amorphous La0.7Ti0.3O1.41N0.16 on 4H-SiC / ML-r2SCAN with hybrid band edges (remark: a learned potential made the glass; this method failed a lab check) / conduction band offset (CBO, La0.7Ti0.3O1.41N0.16 relative to 4H-SiC) 0.17 eV
Cr(OH)F in I4/mmm, No. 139 / ML-DFT-HSE06 / predicted energy gap 3.76 eV
MgSb2O6(100)/hexagonal CdS(10-10) / ML-r2SCAN+rVV10 (remark: this method failed a lab check) / work per unit area to separate the interface into two free surfaces 0.79 J/m2
Cu4Tc9O10 in C2/m, No. 12, (10-2) surface plane / ML-DFT-r2SCAN / E_vac − EF 4.72 eV
HgCdTe2 in Pbam, No. 55, carriers: holes / ML-HSE06 with spin-orbit coupling where it matters, averaged at 300 K, over all directions / direction-averaged hole mass from HSE06 0.45 m_0
yttrium oxytelluride in Fddd, No. 70 / ML-r2SCANh / static εr 15.8
K9Na6Co5Rh10Se30 in Cmmm, Co and Se on each other's sites, charge: 0 / ML-r2SCAN+rVV10 / swap energy ΔE_swap for two nearby atoms 2.75 eV
Ra2Mn2OTe2F2 in I4/mmm, No. 139, Ra diffusing interstitially, ion charge: 2, path: the easiest / ML-HSE06 on a learned potential's paths / migration energy barrier 0.66 eV
InAgMgSe3 in Cm, No. 8, (112) surface plane / ML-r2SCAN+rVV10 / surface formation energy 0.52 J/m2
LiScSn2O6 in C2/c, No. 15 / ML-DFT-r2SCAN / optical dielectric constant calculated with r2SCAN 3.58
amorphous Si67Al21Ca12 oxynitride with 33% N / ML-r2SCAN with HSE06's shift (remark: a learned potential made the glass; this method failed a lab check) / predicted Tauc optical gap 5.46 eV
monolayer PdS2 on TaC(100) / ML-r2SCAN+rVV10 with HSE06 band edges (remark: this method failed a lab check) / n-SBH 0.62 eV
In3GaSeS3 in Pm, No. 6 / ML-r2SCAN+rVV10 / heat of formation -0.69 eV/atom
La6SnS5 in C2/m, No. 12 / ML-r2SCAN+rVV10 / predicted energy gap 0.00 eV
La3AgZn in Cmcm, No. 63 / ML-DFT-r2SCAN / Drude plasma frequency 2.97 eV
amorphous Hf77Ge11Ta8Si4 oxide / ML-r2SCAN+rVV10 (remark: a learned potential made the glass) / gravimetric density 8.51 g/cm^3